Estimated by a model fitted to DFT

The Ta$_{\mathrm{Zr}}$–Ti$_{\mathrm{Zr}}$ complex in monoclinic ZrO$_2$ was studied in ML-HSE06 hybrid DFT, where its binding energy (positive if they attract) (Fermi level at mid-gap) equals 0.08 eV.